ML-r2SCAN+rVV10 gives C$_{16}$H$_{14}$CdN$_{6}$ (P2$_{1}$/c, no. 14) a band gap pressure coefficient of -83 meV/GPa.
ML-r²SCAN gives intermetallic Y$_{3}$Ga$_{8}$Fe$_{3}$ (Immm, no. 71) an imaginary part of the dielectric constant due to interband transitions at 1.5 eV of 28.
ML-DD-r2SCANH with spin-orbit coupling predicts that Al$_{2}$SiO$_{5}$ (Imm2, no. 44) has a minimum direct energy gap less the fundamental gap with the dielectric-dependent hybrid DD-r²SCANH of 0.03 eV.
ML-r2SCAN shifted to the HSE06 gap gives CsK$_{2}$Sr$_{3}$La$_{3}$F$_{18}$ (P2$_{1}$/c, no. 14) an index of refraction along c at a wavelength of 589 nm of 1.5.
ML-r²SCAN predicts that Dy4ZnSiO11 (C2/c) has a vibrational free energy F$_{vib}$ at T = 1000 K of -222 meV/atom.
ML-r2SCAN shifted to the HSE06 gap predicts that Pa(MoO$_{4}$)$_{2}$F (Pnma, no. 62) has a maximum theoretical PV efficiency for a 0.5-micrometer-thick absorber (direct absorption only) of 0 %.
ML-r²SCAN gives Sr$_{2}$Sm$_{2}$MgAlZn$_{2}$ (P4/mmm, no. 123) an imaginary part of the dielectric constant due to interband transitions at 1.25 eV of 22.
ML-r²SCAN predicts that intermetallic CoIr$_{7}$ (Fm$\bar{3}$m, no. 225) has a DOS(E$_{F}$) of 0.8 per eV per atom.
ML-r2SCAN+rVV10 with HSE06 band edges predicts that BaO(100) [Fm$\bar{3}$m] on top of MgGeO$_{3}$(11$\bar{1}$) [C2/c] has a conduction-band edge of BaO above that of MgGeO$_{3}$ of 0.6 eV.
ML-r²SCAN gives Fe4Ag2Si7 (C2/m) a solar energy absorption of an opaque layer of 50 %.
ML-r²SCAN predicts that BaHfP$_{2}$ (barium hafnium phosphide) (R$\bar{3}$m, no. 166) has a resistivity–mean free path product along the best axis of 80 ×10⁻¹⁶ Ω m².
ML-r²SCAN predicts that intermetallic VRhIr$_{2}$ (Ama2, no. 40) has an optical reflectivity R at 550 nm of 68 %.